In place of calculations or measurements, all entries below give a machine-learned model's estimate of what the named method would yield. Some random noise has been added.

In the ML-r2SCAN+rVV10 description of the Rh (111)-on-LiNbO3 (11-20) interface carrying Mg at 1/2 monolayer coverage (remark: this method failed a lab check: a work of adhesion's change between two substrates), the work of separation (relaxed, with the impurity staying on whichever surface gives the lower energy) is 1.8 J m-2.
With exchange and correlation described by ML-r2SCAN+rVV10, the relaxed separation work for the Sn (100)-on-Mo2B (101) interface carrying Mn at a coverage of 0.58 ML (remark: this method has passed no lab check, and failed one on pairs that react) is 3.4 J m-2.
With exchange and correlation described by ML-r2SCAN meta-GGA, the work of separation (relaxed separated slabs minus the joined interface, per unit area, with the impurity on its preferred side) for a layer of CuZn (110) on a substrate of La2O3 (0001) with Cr at a dose of 3.2e14 cm^-2 sandwiched between them (remark: not checked against measurements) is 1.27 J m-2.
Next is a film of Rh (001) on ZnGa2O4 (001) with 10.1 atoms of F per square nanometre at the interface (remark: this method failed a lab check: a work of adhesion's change between two substrates), where ML-r2SCAN+rVV10 puts the impurity-modified work of separation at 0.79 J m-2.
The ML-r2SCAN+rVV10 value of the relaxed work of adhesion for the Mo (110)/SrO-terminated SrTiO3 (001) interface with a sheet density of 4.9e14 O atoms per cm² (remark: this method failed a lab check: a work of adhesion's change between two substrates) is 0.99 J m-2.
We report the ML-r2SCAN+rVV10 interfacial work of separation for Sn (100) in contact with Mo2N (100) across an interface containing C at a coverage of 0.30 ML (remark: this method has passed no lab check, and failed one on pairs that react) as 1.4 J m-2.
The ML-r2SCAN meta-GGA result for the work of separation (relaxed, with the impurity staying on whichever surface gives the lower energy) of Pt (001) on β-silicon nitride-structured Si3N4 (0001) with F at a coverage of 1/2 ML trapped beneath the film (remark: not checked against measurements) is about 0.9 J m-2.
Checked the ML-r2SCAN+rVV10 separation energy per unit area (after relaxation, impurity kept on the side that minimizes the energy) for ThO2 (110) covered first with H at an areal density of 10.9 nm^-2 and then with Ga (010) (remark: this method failed a lab check: a work of adhesion's change between two substrates) and got 1.1 J m-2.
The predicted relaxed separation energy per unit area for an interface holding an amount of F equivalent to 1/2 ML between Ag (111) and LaGaO3 (010) (remark: not checked against measurements), using ML-r2SCAN meta-GGA, is about 1.78 J m-2.
The interfacial work of separation (both surfaces relaxed, impurity retained by the one that binds it more strongly) obtained with ML-r2SCAN meta-GGA for Ni (111)/rutile-structured TiO2 (101) with a sheet density of 1.1e15 O atoms per cm² between film and substrate (remark: not checked against measurements) is 0.0 J m-2.
The ML-r2SCAN meta-GGA functional places the relaxed separation energy per unit area for the Re (0001)-on-TaN-terminated ε-TaN-structured TaN (11-21) interface carrying S at an areal density of 12.4 nm^-2 (remark: not checked against measurements) at 1.58 J m-2.
With exchange and correlation described by ML-r2SCAN+rVV10, the relaxed separation energy per unit area for the Ca (111)/Al-terminated V2AlC (0001) junction incorporating a sheet density of 8.6e14 H atoms per cm² (remark: this method has passed no lab check, and failed one on pairs that react) is 1.43 J m-2.
